Estimated by a model fitted to DFT

compound  space group  system  functional  binding energy (positive if they attract) (B_La(+3) + Si_La(+1) → B_La–Si_La(+4)) [eV]
hexagonal La2O3  P-3m1  B on La's site next to Si on La's site  surrogate HSE06  0.58